Al$_2$CdSeS$_3$ (P1, no. 1) by ML-r2SCAN and HSE06 → maximum thin-film energy harvesting figure of merit 1.2 GPa
In$_5$Pt$_2$Y (Immm, no. 71) by ML-r²SCAN → smallest principal Drude plasma energy ħω_p 4.2 eV
Bi$_2$YO$_4$Cl (P4/mmm, no. 123) by ML-r2SCAN+SOC → conduction-band spin splitting 0 meV
Ga$_8$Pd$_4$Y (I4/mmm, no. 139) by ML-r²SCAN → real permittivity ε′ at 633 nm -3
ZrZn$_2$AgS$_4$ (I$\bar{4}$2m, no. 121) by ML-r2SCAN+rVV10 → C$_{12}$ 66 GPa
ScBi$_2$Cs$_3$Se$_6$ (C2/m, no. 12) by ML-r2SCAN+rVV10 shifted to the HSE06 gap → static refractive index n(0) 2.8
I4/mmm protactinium(110)/P$\bar{3}$m1 hafnium ditelluride (0001) by ML-r2SCAN+rVV10 → smallest cross-interface atomic separation 3.1 Å
CaY6ZnGa5 (R3) by ML-r²SCAN → B/G 1.7